crystal	symmetry	case	functional	remark	result
Sc2Be2Fe2CuAg (101)	P-4	-	ML-DFT (r2SCAN)	-	electron work function 3.50 eV
Ag3Pt2	I4/mmm	(110) surface	ML-r²SCAN+rVV10	-	surface energy 1.59 J/m2
C16H19BrN2O2	P21	-	ML-r²SCAN+rVV10	-	hole mass 10.4 m_e
ML SnSe/Zn(10-10)	-	-	ML-r²SCAN+rVV10	-	work of separation without relaxation 0.57 J/m2
ML ZrSe2/TiN(100)	-	-	ML-r²SCAN+rVV10	-	work of separation without relaxation 1.00 J/m2
Y4Si2O7S3	I41/amd	Zr on Y's site	ML-hybrid DFT (HSE06)	further charges may be stable	(0/-) charge transition level above the VBM 3.28 eV
Fe3InRh	Pm-3m	-	ML-DFT (r2SCAN)	-	formation energy from the elements -0.03 eV per atom
bilayer Ni2SbSe2	-	-	ML-r²SCAN+rVV10	this method failed a lab check	interfacial work of separation 0.492 J/m2
BaCu3SbO5 (10-1)	C2/c	-	ML-DFT (r2SCAN)	-	E_vac − E_VBM 4.29 eV
LiZrAl3O4F6	P312	-	ML-r²SCANh	-	formation energy from the elements -3.62 eV per atom
Ba3Cu4P2	P-3m1	-	ML-DFT (r2SCAN)	-	shear elastic modulus 21.0 GPa
MgGa2Te4	Pc	Br on Te's site	ML-hybrid DFT (HSE06)	further charges may be stable	(+/0) charge transition level above the VBM 1.53 eV